Calculated results with some random noise added

β-Ga2O3, vacancy-assisted diffusion of substitutional S on O sites, charge state +2 by approximate r2SCAN meta-GGA → migration barrier along [0 1 0] 1.77 eV
AlAs (space group F-43m), Fe migration by the interstitial mechanism, zinc-blende, charge +1, unpaired electrons: 3 by approximate r2SCAN meta-GGA → migration barrier in all three dimensions 0.22 eV
In2O3 (space group Ia-3), Ni migration by the interstitial mechanism, bixbyite, charge +2, unpaired electrons: 2 by approximate r2SCAN meta-GGA → migration barrier in all three dimensions 1.56 eV
zinc-blende SeZn, H hopping between interstitial positions, charge state +1 by approximate r2SCAN meta-GGA → migration barrier in all three dimensions 0.05 eV